Machine-learning estimates for real and hypothetical materials (not first-principles results)

1. a-Se$_{0.81}$Ge$_{0.16}$Sb$_{0.03}$: ML-r²SCAN with HSE06's shift (remark: a learned potential made the glass; this method failed a lab check) predicted Tauc gap energy E$_{T}$ 1.64 eV
2. orthorhombic C$_{12}$K$_{14}$CuN$_{4}$O$_{4}$ [Fdd2]: ML-r²SCAN+rVV10 predicted band gap 0.04 eV
3. PbHf$_{0.5}$Ge$_{0.5}$O$_{3}$/PbSnO$_{3}$ interface, strained to AgNbO$_{3}$ (001): an ML model of a dielectric-dependent hybrid + spin-orbit coupling (remark: this method failed a lab check) conduction-band edge of the second layer above that of the first layer -0.31 eV
4. CaMgIn [P63/mmc], (10-12) surface: ML-r2SCAN meta-GGA E$_{surf}$ 0.70 J/m^2
5. monoclinic K$_{2}$Be$_{3}$TeO$_{3}$ [Pm], O vacancy ($\mathrm{V_{O}}$) diffusion, ion charge: -2, path: the easiest: ML-r²SCAN on a learned potential's paths diffusion barrier 1.29 eV
6. MoPtAs4 [P21212], (101) surface: ML-r²SCAN+rVV10 vacuum work function 4.95 eV
7. amorphous Si66Al34 oxynitride with 40% N: an ML model of a learned potential ρ 2.75 g cm⁻³
8. rhombohedral RaBa$_{23}$Bi$_{15}$O$_{61}$(NO$_{3}$) [R3m]: ML-r2SCAN meta-GGA hole effective mass m$_{h}$* 11.4 m₀
9. Sr3P4 [Fdd2], Sr and P on each other's sites, charge: 0: ML-r2SCAN meta-GGA swap energy ΔE$_{swap}$ for two nearby atoms 3.77 eV
10. monoclinic K$_{6}$Ta$_{3}$V$_{2}$CuO$_{12}$ [P2$_{1}$/c], at 300 kelvin: ML-r2SCAN meta-GGA κ$_{lat}$ without phonon-isotope scattering 2.12 W m-1 K-1
11. TiV3Cr8B8 [P2/m]: ML-r2SCAN meta-GGA intraband plasma frequency 2.70 eV
12. monoclinic La$_{2}$CoTeO$_{6}$(001) surface [P2$_{1}$/c], from the bulk band edges: ML-r²SCAN+U ionization potential (IP) 4.04 eV
13. amorphous zirconium gallium oxynitride (Ga/(Zr+Ga) = 0.18, N/(N+O) = 0.2): ML-r²SCAN+rVV10 (remark: a learned potential made the glass) Young's modulus 141 GPa
14. Pd5B2 on AlGaN2(10-10): ML-r²SCAN with HSE06 band edges (remark: this method failed a lab check) n-type Schottky barrier 1.85 eV
15. Cs2NpCl6 [Fm-3m]: ML-HSE06 hybrid DFT predicted band gap 3.61 eV
16. triclinic BaV$_{2}$O$_{6}$ [P-1]: ML-r2SCAN meta-GGA conduction-band effective mass 7.0 m₀
17. β-AlGaO$_{3}$/β-Ga$_{2}$O$_{3}$ interface, strained to β-Al$_{1.25}$In$_{0.25}$Ga$_{0.5}$O$_{3}$ (001): an ML model of a dielectric-dependent hybrid + spin-orbit coupling (remark: this method failed a lab check) conduction-band edge of the second layer above that of the first layer -0.96 eV
18. orthorhombic BaZn$_{2}$Ga$_{6}$ [Immm]: ML-r2SCAN meta-GGA predicted band gap 0.00 eV
19. β-Al$_{0.75}$In$_{0.25}$GaO$_{3}$/β-(Al$_{0.375}$Ga$_{0.625}$)$_{2}$O$_{3}$ interface, strained to β-Al$_{0.25}$Ga$_{1.75}$O$_{3}$ (010): an ML model of a dielectric-dependent hybrid + spin-orbit coupling (remark: this method failed a lab check) conduction-band edge of the second layer above that of the first layer 0.28 eV
20. monoclinic AsIn$_{7}$Sb$_{2}$Te$_{6}$ [C2]: ML-r2SCAN meta-GGA compression modulus 28.6 GPa
21. Nb5Ge4Mo15 [I41/a], (001) surface: ML-r2SCAN meta-GGA vacuum work function 4.12 eV
22. orthorhombic Al$_{3}$V$_{3}$SiC$_{4}$ [Cmm2]: ML-r²SCAN, quasi-harmonic to first order mean linear thermal expansion coefficient at 300 K from r2SCAN 6.6 10⁻⁶/K
23. triclinic SrCuTi$_{4}$O$_{10}$ [P-1]: ML-HSE06 hybrid DFT clamped-ion dielectric permittivity ε(∞) 4.52
24. monoclinic CoTiN$_{2}$ [C2/m]: ML-r2SCAN meta-GGA compression modulus 235 GPa